Task: estimate the ML-DD-RSH-CAM result for oxygen incorporated on the selenium sublattice (O$_{Se}$) in Mg$_2$P$_2$Se$_6$ in R$\bar{3}$, #148 (remark: further charges may be stable).
Answer: (+/0) thermodynamic transition level above the valence band edge 0.2 eV